Task: estimate the ML-DFT (r2SCAN) result for a neutral Si vacancy in Sc2Re3Si (P63/mmc) (Si-rich).
Answer: energy of formation 3.8 eV

Q: What does ML-r²SCAN+rVV10 give for a neutral V_Fr center in FrBiSbS₄ (Fdd2) (Fr-rich)?
A: The energy of formation is 3.8 eV.

Q: What does ML-r²SCAN+rVV10 give for a neutral V_Cu center in Cu₂MgGeTeSe₃ (Cm) (Cu-rich)?
A: The energy of formation is 0.2 eV.

Q: What does ML-DFT (r2SCAN) give for a neutral As vacancy in YMnAsO6 (P312) (As-rich)?
A: The energy of formation is 10.5 eV.

Q: What does ML-DFT (r2SCAN) give for a neutral v_Ni center in V₃Ni₁₂Zn intermetallic (P4/mmm) (Ni-rich)?
A: The energy of formation is 1.6 eV.

Task: estimate the ML-DFT (r2SCAN) result for a neutral v_N center in sodium barium vanadium nitride NaBa₃VN₄ (P1̄) (N-rich).
Answer: energy of formation 3.0 eV

Q: What does ML-DFT (r2SCAN) give for a neutral V_Sc center in scandium cobalt sulfide ScCoS₃ (Pnma) (Sc-rich)?
A: The energy of formation is 6.8 eV.

Q: What does ML-DFT (r2SCAN) give for a neutral V_N center in tricobalt nitride (P6̄m2) (N-rich)?
A: The energy of formation is 0.1 eV.

Q: What does ML-DFT (PBEsol) give for a neutral V_Zn center in TaZnGa₂ intermetallic (Cmmm) (Zn-rich)?
A: The energy of formation is 0.7 eV.

Q: What does ML-DFT (r2SCAN) give for a neutral V_W center in W₃Hf₄ intermetallic (R3̄) (W-rich)?
A: The energy of formation is 2.3 eV.

Q: What does ML-DFT (r2SCAN) give for a neutral Pt vacancy in La7Cu6SiPt21 (R-3) (Pt-rich)?
A: The energy of formation is 0.8 eV.

Q: What does ML-DFT (r2SCAN) give for a neutral V_Li center in chalcopyrite lithium gallium diselenide (Li-rich)?
A: The energy of formation is 3.4 eV.

Q: What does ML-r²SCAN+rVV10 give for a neutral V_Be center in Be₂Cu₂SiGeS₇ (P1̄) (Be-rich)?
A: The energy of formation is 3.0 eV.

Q: What does ML-DFT (r2SCAN) give for a neutral V_O center in scandium pyrosilicate (C2/c) (O-rich)?
A: The energy of formation is 5.8 eV.

Task: estimate the ML-r²SCAN+rVV10 result for a neutral V_Te center in cadmium beryllium telluride Cd₃BeTe₄ (Pmn2₁) (Te-rich).
Answer: energy of formation 2.6 eV

Task: estimate the ML-r²SCAN+U result for a neutral V vacancy in BaV13O18 (P1) (V-rich).
Answer: energy of formation 1.2 eV